Machine-learning estimates, not calculations

Formula & Functional & Remark & Result \\
\hline
Ta$_2$N (0001) (P$\bar{3}$1m) on top of MoTe$_2$ (0001) (P6$_3$/mmc) & ML-r²SCAN+rVV10 & this method failed a lab check: work of separation & separation work 1.58 J m-2 \\
Cr (111) (Im$\bar{3}$m) on top of MoO$_2$ (001) (P4$_2$/mnm) & ML-r²SCAN+rVV10 & - & separation work 3.26 J m-2 \\
Cu (111) (Fm$\bar{3}$m) on top of Ba$_2$SnO$_4$ (001) (I4/mmm) & ML-r²SCAN+rVV10 & this method failed a lab check: work of separation & separation work 0.67 J m-2 \\
NbTe$_4$ (100) (P4/mcc) on top of Ti$_5$Si$_4$ (101) (P4$_1$2$_1$2) & ML-r²SCAN+rVV10 & - & separation work 1.83 J m-2 \\
Cu$_3$Au (100) (Pm$\bar{3}$m) on top of TaAs (001) (I4$_1$md) & ML-r²SCAN+rVV10 & - & separation work 3.84 J m-2 \\
Mg (10$\bar{1}$1) (P6$_3$/mmc) on top of TaB (001) (Cmcm) & ML-r²SCAN+rVV10 & - & separation work 2.6 J m-2 \\
Au (001)/Ca-ended CaSnO$_3$ (010) (orthorhombic perovskite structure) interface & ML-r²SCAN+rVV10 & this method failed a lab check: a work of adhesion's change between two substrates & ideal work of separation (W$_{sep}$) 0.89 J m-2 \\
P63/mmc Mg(0001) on I41/amd NbBO4(100) & ML-r²SCAN+rVV10 & this method failed a lab check: work of separation & separation work 1.73 J m-2 \\